Machine-learning estimates, not calculations

| Compound | Method | Remark | Result |
|---|---|---|---|
| tetragonal Ba2ZrO4(110) on a wurtzite-derived Zn2PN3(100) substrate | ML-estimated r²SCAN+rVV10 | - | ideal work of separation (W_sep) 0.95 J/m^2 |
| CrB-type TaB(001) on a SiO2(101) [P4_12_12] substrate | ML-estimated r²SCAN+rVV10 | this method failed a lab check: work of separation | ideal work of separation (W_sep) 2.71 J/m^2 |
| Ir(111) on LiF(110) (rock salt structure) | ML-estimated r²SCAN+rVV10 | this method failed a lab check: a work of adhesion's change between two substrates | separation work 0.63 J/m^2 |
| face-centered cubic Rh(111) on a tetragonal ZnCN2(110) substrate | ML-estimated r²SCAN+rVV10 | this method failed a lab check: work of separation | ideal work of separation (W_sep) 1.15 J/m^2 |
| TiAl3-type NbGa3(101) on a cubic HoTl(100) substrate | ML-estimated r²SCAN+rVV10 | - | ideal work of separation (W_sep) 3.06 J/m^2 |
| tetragonal Ti4O5(101) on a rhombohedral NaYS2(0001) substrate | ML-estimated r²SCAN+rVV10 | this method failed a lab check: work of separation | ideal work of separation (W_sep) 1.04 J/m^2 |
| Immm Nb3B4(001) on P6/mmm LaZn5(11-21) | ML-estimated r²SCAN+rVV10 | - | ideal work of separation (W_sep) 3.16 J/m^2 |
| P4/mmm TiAl(110) on P63/mmc Ti2AlN(10-10) | ML-estimated r²SCAN+rVV10 | - | ideal work of separation (W_sep) 2.28 J/m^2 |